Pd6H11ClNO2Rh (P-1, no. 2) / ML-r²SCAN+rVV10 shifted to the HSE06 gap / optical absorption edge at 10 μm⁻¹ (direct transitions only): 2.11 eV
MgCr4Ga5 (P4/mmm, no. 123) / ML-r2SCAN meta-GGA / average elastic wave velocity vm: 2.96 km/s